Surrogate-model predictions

1. 4H-SiC, single Se atom replacing Si directly beside Be at an interstitial site: surrogate HSE06 binding energy with pair and constituents neutral 1.03 eV
2. monoclinic HfO2, Na_Hf-Na_i complex: ML-predicted HSE06 (remark: shallow levels aren't counted) transition level above valence band (+1/0) 0.58 eV
3. quartz (SiO2) [P3221], Cu_i-K_i pair: ML-estimated HSE06 binding energy (positive if they attract) (between neutral defects) 4.17 eV
4. monoclinic ZrO2, complex of a cadmium atom occupying a zirconium site and copper substituting for zirconium: surrogate HSE06 fixed-charge binding energy for Cd_Zr(-2) + Cu_Zr(-1) → Cd_Zr–Cu_Zr(-3) 0.22 eV